Q: What does ML-r²SCAN with HSE06's shift give for melt-quenched amorphous Sb<sub>21</sub>Se<sub>35</sub>Te<sub>44</sub> (remark: a learned potential made the glass; this method failed a lab check)?
A: The estimated Tauc gap is 0.7 eV.

Task: estimate the ML-r²SCAN+rVV10 result for the Nb(110)–single-layer phosphorene interface.
Answer: unrelaxed work of separation 5.2 J/m²